ML-r2SCAN meta-GGA gives SiO2 with a Ti3Pt overlayer (remark: a learned potential made the glass; this method failed a lab check) an effective work function of 3.82 eV.

ML-r2SCAN meta-GGA predicts that HfO2 with a Ti3Cd overlayer (remark: a learned potential made the glass; this method failed a lab check) has an effective work function of 3.55 eV.

ML-r2SCAN meta-GGA gives SiO2 with a Ru3Mn overlayer (remark: a learned potential made the glass; this method failed a lab check) an effective work function of 4.38 eV.

ML-r2SCAN meta-GGA gives SiO2 with a BaMg overlayer (remark: a learned potential made the glass; this method failed a lab check) an effective work function of 2.84 eV.

ML-r2SCAN meta-GGA gives ZrO2 with a W3Zr overlayer, with 4.5 interfacial O atoms per nm² (remark: a learned potential made the glass; this method failed a lab check) an effective work function of 3.89 eV.

ML-r2SCAN meta-GGA predicts that Al2O3 with a FeZr overlayer (remark: a learned potential made the glass; this method failed a lab check) has an effective work function of 3.59 eV.

ML-r2SCAN meta-GGA gives SiO2 with an Al3Ga overlayer (remark: a learned potential made the glass; this method failed a lab check) an effective work function of 3.96 eV.

ML-r2SCAN meta-GGA predicts that ZrO2 with a Hf3Sr overlayer, with 7 interfacial O atoms per nm² (remark: a learned potential made the glass; this method failed a lab check) has an effective work function of 3.46 eV.

ML-r2SCAN meta-GGA predicts that HfSiO4 with a Zr3Y overlayer (remark: a learned potential made the glass; this method failed a lab check) has an effective work function of 3.75 eV.

ML-r2SCAN meta-GGA gives ZrO2 with a LuV overlayer (remark: a learned potential made the glass; this method failed a lab check) an effective work function of 3.57 eV.

ML-r2SCAN meta-GGA predicts that Os3Be on amorphous Al2O3 (remark: a learned potential made the glass; this method failed a lab check) has an effective work function of 4.40 eV.

ML-r2SCAN meta-GGA predicts that Al2O3 with a CrRe overlayer (remark: a learned potential made the glass; this method failed a lab check) has an effective work function of 4.16 eV.

ML-r2SCAN meta-GGA predicts that HfO2 with a Lu3In overlayer (remark: a learned potential made the glass; this method failed a lab check) has an effective work function of 3.30 eV.

ML-r2SCAN meta-GGA gives Al2O3 with a CoPb overlayer (remark: a learned potential made the glass; this method failed a lab check) an effective work function of 4.16 eV.

ML-r2SCAN meta-GGA gives SiO2 with an Au3Hf overlayer (remark: a learned potential made the glass; this method failed a lab check) an effective work function of 4.32 eV.

ML-r2SCAN meta-GGA predicts that HfSiO4 with a crystalline Zr3WN4 overlayer, with 4.5 interfacial O atoms per nm² (remark: a learned potential made the glass; this method failed a lab check) has an effective work function of 4.53 eV.

ML-r2SCAN meta-GGA predicts that HfO2 with a crystalline SbMnN2 overlayer (remark: a learned potential made the glass; this method failed a lab check) has an effective work function of 4.31 eV.

ML-r2SCAN meta-GGA gives HfSiO4 with a crystalline IrNi overlayer, with 4.5 interfacial O atoms per nm² (remark: a learned potential made the glass; this method failed a lab check) an effective work function of 5.80 eV.

ML-r2SCAN meta-GGA gives ZrO2 with a GaNb overlayer (remark: a learned potential made the glass; this method failed a lab check) an effective work function of 4.08 eV.

ML-r2SCAN meta-GGA predicts that crystalline W3Mo on amorphous ZrO2 with 2 O/nm² between them (remark: a learned potential made the glass; this method failed a lab check) has an effective work function of 4.04 eV.

ML-r2SCAN meta-GGA gives ZrO2 with a crystalline Hf3ScN4 overlayer (remark: a learned potential made the glass; this method failed a lab check) an effective work function of 3.43 eV.

ML-r2SCAN meta-GGA predicts that largely disordered BaZr on amorphous Al2O3 (remark: a learned potential made the glass; this method failed a lab check) has an effective work function of 3.14 eV.

ML-r2SCAN meta-GGA gives ZrO2 with a GaTa overlayer (remark: a learned potential made the glass; this method failed a lab check) an effective work function of 4.04 eV.

ML-r2SCAN meta-GGA predicts that Al2O3 with a SrSi3 overlayer (remark: a learned potential made the glass; this method failed a lab check) has an effective work function of 3.38 eV.